Surrogate-model predictions (not calculations):

With an ML model of a learned potential, we obtain for glassy Sc$_2$O$_3$/ZrO$_2$/MgO-doped SiO$_2$ (3.1 mol% Sc$_2$O$_3$, 3.1 mol% ZrO$_2$ and 3.1 mol% MgO) a volumetric mass density of 2.32 g/cc.
Calculations on the neutral strontium vacancy in strontium indium arsenide Sr$_3$InAs$_3$ (space group Cmce) (Sr-rich) with ML-r2SCAN+rVV10 yield a defect formation energy of 4.58 eV.